Estimates from a network trained on simulations (not simulated directly).

ML-DFT-r2SCAN run on Tl2UO4 [I4/mmm], (114) surface, from the bulk band edges finished: VBM depth below vacuum = 5.32 eV
ML-DFT-HSE06 run on Ca2SnO4 [Pmc21] finished: estimated band gap E_g = 4.55 eV